Output of a DFT surrogate for materials that may not exist.

ML-r²SCAN run on BaCaCuO3 in R3m finished: hole mass = 1.5 m_e
ML-r²SCAN run on orthorhombic Bi4 Mo1 Nb2 Te4 W1 (110) surface in Pmma finished: surface energy = 0.4 J/m²
ML-HSE run on BiLiOS in P4/nmm finished: electronic permittivity = 7.8
ML-HSE run on rhombohedral Na2 S4 W3 in R-3 finished: estimated band gap = 2.1 eV
ML-r²SCAN run on tetragonal Al1 Be1 Cu1 Te4 Zn1 in I-4 finished: estimated band gap = 1.8 eV
ML-r2SCAN+rVV10 with HSE06 band edges run on monoclinic La4 N2 Se3 in C2/c, Br substituting for Se (remark: further charges may be stable) finished: transition level above valence band (+1/0) = 2.4 eV
an ML model of a dielectric-dependent hybrid + spin-orbit coupling run on β-AlGaO3/β-Al0.75Ga1.25O3 on β-Al0.75In0.25GaO3(001) (remark: this method failed a lab check) finished: electron barrier from the first layer into the second = -0.3 eV
ML-r²SCAN run on rhombohedral N14 Sc8 Ti7 in R-3m, neutral vacant N site, N-rich finished: defect formation energy = 3.5 eV
ML-r2SCAN+rVV10 run on C7H8O2S in P21/c finished: energy of formation = -0.2 eV per atom
ML-r2SCAN+rVV10 run on orthorhombic Al4 Ba3 S6 Se7 in Pmm2 finished: mean lattice thermal conductivity with one isotope of each element at 300 K by the Boltzmann equation in r2SCAN = 0.8 W/(m K)
ML-r2SCAN with hybrid band edges run on Ga0.7Sm0.3O1.5/4H-SiC stack (remark: a learned potential made the glass; this method failed a lab check; 4f levels left out) finished: electron barrier = -0.5 eV
ML-r²SCAN run on cubic Co1 Fe2 Rh1 (111) surface in Fm-3m finished: surface energy = 2.6 J/m²
ML-r²SCAN run on C in Ni at 550 K finished: free energy of segregation to grain boundaries = -0.8 eV
ML-r²SCAN run on tetragonal Cs3 Cu5 F20 La1 Tl1 in I422 finished: bulk modulus = 55 GPa
ML-r²SCAN run on orthorhombic Ag1 Ga1 Ge1 O7 W1 in Pmc21 finished: shear modulus = 60 GPa
ML-r2SCAN+rVV10, quasi-harmonic to first order run on SrGaS3 in Cmmm finished: mean linear thermal expansion at 300 K by r2SCAN = 15 10⁻⁶/K
ML-r2SCAN+rVV10 with HSE06 band edges run on CuAu(101) on LaGaO3(010) (orthorhombic perovskite structure) finished: electron barrier = 3.2 eV
ML-r2SCAN+rVV10 with HSE06 band edges run on P63/mmc BN(0001) on R-3m CuGaO2(01-12) finished: valence offset (film less substrate) = -1.1 eV
ML-r2SCAN+rVV10 run on hexagonal La1 Pd2 Sb4 Sr9 in P63mc finished: estimated band gap = 0.0 eV
ML-r2SCAN+rVV10 run on rhombohedral At2 Ba2 S1 in R-3m finished: hole mass = 1.4 m_e
ML-r2SCAN+rVV10 run on Sr(111) on Bi2O3(−101) (bismite structure) (remark: this method failed a lab check) finished: work of separation = 2.1 J/m²
ML-r2SCAN+rVV10 run on amorphous Si0.43C0.08N0.25H0.24 (ρ = 2.206 g/cm³) (remark: a learned potential made the glass) finished: formation energy = -0.4 eV/atom
ML-r2SCAN on a learned potential's paths run on monoclinic Bi1 Mg1 O3 in P21/c, Mg diffusion via vacancies, ion charge: 2, path: the easiest finished: migration barrier = 2.2 eV
ML-r²SCAN run on Mg3PtGe2Sn3 in Pnma, (101) surface finished: work function = 4.0 eV
ML-r2SCAN+rVV10 run on monoclinic Au1 P1 S2 in Pm finished: mean electron mass = 0.4 electron masses
ML-r2SCAN+U run on tetragonal In1 Mo1 O2 in P4/mmm finished: estimated band gap = 0.0 eV
ML-HSE06 + spin-orbit coupling run on In0.75Ga0.25As0.8125P0.1875/Al0.625Ga0.375As heterostructure, (001) orientation, at the in-plane lattice constant of In0.875Al0.125P (remark: this method failed a lab check) finished: electron barrier from the first layer into the second = 0.8 eV
ML-r2SCAN+rVV10 run on monoclinic As12 Fe3 Rh1 Y1 in P21/m (remark: without LO-TO splitting) finished: top optical phonon = 334 cm⁻¹
an ML model of a dielectric-dependent hybrid + spin-orbit coupling run on β-Al0.5In0.5GaO3/β-AlIn0.25Ga0.75O3 heterostructure, (001) orientation, at the in-plane lattice constant of β-Ga2O3 (remark: this method failed a lab check) finished: electron barrier from the first layer into the second = 0.6 eV
an ML model of a dielectric-dependent hybrid + spin-orbit coupling run on KNbO3/K0.5Ag0.5Nb0.75Sb0.25O3 heterostructure, (001) orientation, at the in-plane lattice constant of Na0.5Ag0.5NbO3 (remark: this method failed a lab check) finished: electron barrier from the first layer into the second = 0.2 eV
ML-HSE run on orthorhombic Cd2 Co1 Ge1 O11 Zr3 in Pmm2 finished: electronic permittivity = 4.2
ML-r2SCAN+rVV10 run on amorphous Sb14Sc74S12 (remark: a learned potential made the glass) finished: formation energy = -0.7 eV/atom